Estimated by a model fitted to DFT

Task: estimate the ML-estimated HSE result for a Be_Y-Ba_Y pair in C-type Y2O3 (remark: shallow levels aren't counted).
Answer: double acceptor level (-/2-) above Ev 1.7 eV

Task: estimate the surrogate HSE result for a P_Ga-Hf_Ga pair in GaN (remark: shallow levels aren't counted).
Answer: transition level (3+/+) above Ev 2.33 eV

Task: estimate the ML-estimated HSE result for a P_O-Ag_Zr pair in HfZrO4 (space group Pc) (ordered arrangement of the alloy atoms) (remark: shallow levels aren't counted).
Answer: transition level (2+/0) above Ev 2.67 eV

Task: estimate the surrogate HSE result for a Be_i-Y_Zr pair in monoclinic ZrO2 (remark: shallow levels aren't counted).
Answer: double donor level (2+/+) above Ev 0.17 eV

Task: estimate the ML-estimated HSE result for F on O's site next to Nb on Si's site in alpha-quartz SiO2 (space group P3221) (remark: shallow levels aren't counted).
Answer: acceptor level (0/-) above Ev 5.86 eV

Q: What does surrogate HSE give for a Pt_Si-Ba_Si pair in 4H-SiC (space group P6_3mc) (remark: shallow levels aren't counted)?
A: The double acceptor level (-/2-) above Ev is 1.79 eV.

Q: What does ML-HSE give for a Ni_i-Ti_Hf pair in ferroelectric orthorhombic HfO2 (remark: shallow levels aren't counted)?
A: The triple donor level (3+/2+) above Ev is 1.15 eV.